Surrogate-model predictions

According to surrogate HSE06, interstitial F next to interstitial Na in InGaZnO4 (space group P2/m) (an ordered alloy) (remark: shallow levels aren't counted) has a +1/0 level, VBM-referenced of 0.59 eV. According to ML-HSE06, the P_Ga substitutional defect in the first coordination shell of F on the N sublattice in wurtzite GaN (remark: shallow levels aren't counted) has an energy of the +2/0 transition above the valence band top of 2.76 eV. According to estimated HSE06, a complex of gallium replacing a titanium atom and manganese substituting for titanium in rutile TiO2 (remark: shallow levels aren't counted) has a +3/+2 ionization level above the VBM of 0.11 eV. At the surrogate HSE06 level, cadmium replacing a hafnium atom beside barium in place of one hafnium atom in monoclinic HfO2 (space group P21/c) (remark: shallow levels aren't counted) shows a E(+1/0) − E_VBM of 0.57 eV. According to surrogate HSE06, La substituting for Hf adjacent to the Mn interstitial in HfZrO4 (space group Pc) (an ordered alloy) (remark: shallow levels aren't counted) has a thermodynamic +5/+4 level above the valence band of 0.37 eV. According to estimated HSE06, the Ga_Al-Sc_Al pair in theta-Al2O3 (remark: shallow levels aren't counted) has a +1/0 thermodynamic level (from VBM) of 0.02 eV. According to ML-predicted HSE06, Ba at a Si site beside substitutional B on the Si sublattice in orthorhombic Si2N2O (remark: shallow levels aren't counted) has a ε(+1/0) − E_V of 0.71 eV. According to ML-estimated HSE06, a single Ga atom replacing P as a nearest neighbour of substitutional N on the P site in zinc-blende InP (remark: shallow levels aren't counted) has a +2/+1 charge-state transition energy above the VBM of 0.09 eV. At the ML-HSE06 level, a nearest-neighbor pair of a Cl atom at an interstitial site and substitutional N on the As sublattice in cubic GaAs (remark: shallow levels aren't counted) shows a E(+1/0) − E_VBM of 0.79 eV. According to surrogate HSE06, the C_O-C_O complex in hexagonal La2O3 (remark: shallow levels aren't counted) has a transition level for +8/+6 relative to the VBM of 1.37 eV. At the ML-estimated HSE06 level, Cl in place of one S atom next to Sr at a Mo site in molybdenite (MoS2) (space group P63/mmc) (remark: shallow levels aren't counted) shows a ε(+1/0) above the valence band maximum of 0.06 eV. According to ML-predicted HSE06, Si substituting for La paired with Ti substituting for La in rhombohedral LaAlO3 (remark: shallow levels aren't counted) has a +3/+2 thermodynamic level (from VBM) of 0.09 eV. At the ML-hybrid DFT (HSE06) level, a defect pair of a Li interstitial defect and C-site vanadium in 4H-carborundum (remark: shallow levels aren't counted) shows a charge-state transition level (2+/+) referenced to the VBM of 1.4 eV. At the ML-predicted HSE06 level, substitutional S on the O site and Ca on the Y sublattice on neighbouring sites in cubic Y2O3 (remark: shallow levels aren't counted) shows an energy of the +5/+3 transition above the valence band top of 0.37 eV. At the estimated DFT-HSE06 level, a complex of a Sb substitutional on Ge and a vanadium substitutional on Si in zinc blende Si0.5Ge0.5 (an ordered alloy) (remark: shallow levels aren't counted) shows an E(0/+) - E_VBM of 0.24 eV. At the ML-predicted HSE06 level, substitutional Ge on the Ti site as a nearest neighbour of the Mn-on-Sr substitution in antiferrodistortive SrTiO3 (remark: shallow levels aren't counted) shows a transition level above valence band (+3/+2) of 0.36 eV. At the surrogate HSE06 level, the first-neighbour pair formed by one Hf atom in place of a host Sn atom and the As_O substitutional defect in rutile SnO2 (space group P42/mnm) (remark: shallow levels aren't counted) shows a +1/0 level, VBM-referenced of 1.96 eV. According to estimated HSE06, the nearest-neighbour pair of the Y_Si substitutional defect and one Ag atom in place of a host Si atom in Si-I (remark: shallow levels aren't counted) has a location of ε(+1/0) above the valence band edge of 0.35 eV. According to surrogate HSE06, a nearest-neighbor pair of Fe substituting for Al and Ca at an Al site in wurtzite AlN (remark: shallow levels aren't counted) has a position of the -1/-2 level above the VBM of 3.98 eV. According to ML-HSE06, Cu substituting for Zn with one As atom in place of a host O atom as its nearest neighbour in wurtzite ZnO (space group P63mc) (remark: shallow levels aren't counted) has a ε(+1/0) − E_V of 0.94 eV. According to surrogate HSE06, the C_i defect adjacent to Mo on the Ge sublattice in rutile GeO2 (remark: shallow levels aren't counted) has a +2/+1 ionization level above the VBM of 2.38 eV. At the surrogate HSE06 level, Zn at a site normally held by Si in the first coordination shell of Na at an interstitial site in α-quartz SiO2 (remark: shallow levels aren't counted) shows a transition level above valence band (0/-1) of 1.74 eV. At the ML-HSE06 level, the nearest-neighbour pair of a single Be atom replacing Si and substitutional N on the O site in zircon, ZrSiO4 (remark: shallow levels aren't counted) shows a +2/+1 thermodynamic level (from VBM) of 1.95 eV. At the ML-estimated HSE06 level, the P_O-W_Ce complex in fluorite CeO2 (remark: shallow levels aren't counted) shows a transition level above valence band (+7/+5) of 1.33 eV. At the estimated HSE06 level, a nearest-neighbor pair of Zn substituting for Ge and Sn substituting for Ge in germanium (remark: shallow levels aren't counted) shows a -1/-2 level, VBM-referenced of 0.18 eV. According to surrogate HSE06, an Y atom occupying a Si site paired with interstitial H in β-Si3N4 (remark: shallow levels aren't counted) has a E(0/-2) − E_VBM of 4.15 eV. At the estimated HSE06 level, a complex of substitutional Li on the Zr site and Al on the Zr sublattice at nearest-neighbour separation in monoclinic ZrO2 (remark: shallow levels aren't counted) shows a ε(-2/-4) − E_V of 2.18 eV. According to surrogate HSE06, the As_O-Ti_Be complex in wurtzite BeO (remark: shallow levels aren't counted) has a +4/+3 ionization level above the VBM of 0.49 eV. At the estimated HSE06 level, the 1NN complex of a single Sr atom replacing In with a single F atom replacing O in bixbyite In2O3 (remark: shallow levels aren't counted) shows a thermodynamic charge transition level (+1/0) from the valence band of 0.33 eV. At the ML-HSE06 level, the 1NN complex of the Li_i defect with Mo at a site normally held by Al in zinc-blende AlAs (remark: shallow levels aren't counted) shows a ε(+1/0) above the valence band maximum of 1.31 eV. According to ML-HSE06, the C_S-Se_S pair in zinc-blende ZnS (remark: shallow levels aren't counted) has a +2/0 ionization level above the VBM of 0.39 eV. At the ML-HSE06 level, a single W atom replacing B immediately neighbouring the Zr-on-B substitution in c-BN (remark: shallow levels aren't counted) shows a transition level above valence band (+4/+3) of 0.89 eV.